# Machine-learning estimates for real and hypothetical materials (not calculations)

Crystal	Functional	Remark	CBO (GaAs0.5Sb0.5 − In0.375Ga0.625As) [eV]
In0.375Ga0.625As/GaAs0.5Sb0.5 heterostructure on a (001) GaAs substrate	ML-HSE06 + SOC	this method failed a lab check	0.52